NbB on Ge(111) by ML-r2SCAN with HSE06 band edges (remark: this method failed a lab check) => ΦBn 0.59 eV
ScPd2Ga on ZnSe(001) by ML-r2SCAN with HSE06 band edges (remark: this method failed a lab check) => ΦBn 0.70 eV
Er₅Si₃ on Si(001), with S segregated at the interface by ML-r2SCAN with HSE06 band edges (remark: this method failed a lab check; 4f levels left out) => ΦBn 0.21 eV
WGe₂ on Ge(110) by ML-r2SCAN with HSE06 band edges (remark: this method failed a lab check) => ΦBn 0.61 eV
ZrAl₃ on Ge(001) by ML-r2SCAN with HSE06 band edges (remark: this method failed a lab check) => ΦBn 0.42 eV
Nb₂Se on O-terminated diamond(001) by ML-r2SCAN with HSE06 band edges (remark: this method failed a lab check) => ΦBn 2.89 eV
LaSe on ZnO(0001̄) by ML-r2SCAN with HSE06 band edges (remark: this method failed a lab check) => ΦBn 0.32 eV
NbB on Ge(110) by ML-r2SCAN with HSE06 band edges (remark: this method failed a lab check) => ΦBn 0.51 eV
TiSi on c-BN(110) by ML-r2SCAN with HSE06 band edges (remark: this method failed a lab check) => ΦBn 3.19 eV
TiGa3 on SiGe(110) by ML-r2SCAN with HSE06 band edges (remark: this method failed a lab check) => ΦBn 0.63 eV
AuCu on GaP(001) by ML-r2SCAN with HSE06 band edges (remark: this method failed a lab check) => ΦBn 1.36 eV
PtSb on InP(001) by ML-r2SCAN with HSE06 band edges (remark: this method failed a lab check) => ΦBn 0.45 eV
Mo₈P₅ on β-Ga₂O₃(2̄01) by ML-r2SCAN with HSE06 band edges (remark: this method failed a lab check) => ΦBn 0.35 eV
Y₂C on 4H-SiC(0001) by ML-r2SCAN with HSE06 band edges (remark: this method failed a lab check) => ΦBn 1.44 eV
CuAl2 on AlGaAs2(001) by ML-r2SCAN with HSE06 band edges (remark: this method failed a lab check) => ΦBn 0.89 eV
PdCu on BeTe(110) by ML-r2SCAN with HSE06 band edges (remark: this method failed a lab check) => ΦBn 1.78 eV